Machine-learning estimates for known or invented materials.

When a BaxPb1−xSnO3 (x = 0.5)/YInO3 heterostructure grown on PbSnO3(001) is calculated with an ML model of a dielectric-dependent hybrid + spin-orbit coupling (remark: this method failed a lab check), the valence-band offset (Ba0.5Pb0.5SnO3 minus YInO3) is -0.08 eV. When monoclinic WZr2O7 in #7 is calculated with ML-HSE06, the predicted bandgap is 3.83 eV. We ran ML-r2SCAN with hybrid band edges on the 4H-SiC–amorphous Hf0.9Mg0.1O1.38N0.35 interface (remark: a learned potential made the glass; this method failed a lab check) and found that its conduction band offset (Hf0.9Mg0.1O1.38N0.35 relative to 4H-SiC) is 0.39 eV. We ran ML-r2SCAN on monoclinic Ga4Ir2La3 in #12 and found that its formation energy per atom is -0.79 eV/atom. We ran ML-r2SCAN on trigonal InAgTl2Sb2Te2S4 in #164 (remark: without LO-TO splitting) and found that its top zone-centre optical mode is 264 1/cm. We ran ML-r2SCAN with HSE06 band edges on the H-terminated diamond(111)/AuSn interface (remark: this method failed a lab check) and found that its φBn is 4.82 eV. We ran ML-r2SCAN+rVV10 on monoclinic LiBC2O4F2·2H2O in #14 and found that its conduction-band effective mass is 8.9 m₀. When a (01-15)-oriented rhombohedral Sn14Ni7Re12Mg15Ce6 surface in #146 is calculated with ML-r2SCAN, the ΔE_F* (r2SCAN) is -2.39 eV. We ran ML-r2SCAN with HSE06's shift on melt-quenched amorphous Si0.61Ti0.39O1.83N0.12 (remark: a learned potential made the glass; this method failed a lab check) and found that its predicted Tauc gap is 4.28 eV. When a (011)-oriented orthorhombic Ag4Pd8La surface in #22 is calculated with ML-r2SCAN, the ΔE_F* (r2SCAN) is -1.12 eV. When In0.0625Al0.4375Ga0.5P/GaAs on In0.0625Al0.9375P(001) is calculated with ML-HSE06 + spin-orbit coupling (remark: this method failed a lab check), the conduction-band offset (GaAs minus In0.0625Al0.4375Ga0.5P) is 0.16 eV. When a HgxMg1−xS (x = 0.1875)/Si1−xGex (x = 0.875) heterostructure grown on GaAs(001) is calculated with ML-HSE06 + spin-orbit coupling (remark: this method failed a lab check), the conduction-band offset (Si0.125Ge0.875 minus Hg0.1875Mg0.8125S) is 0.13 eV.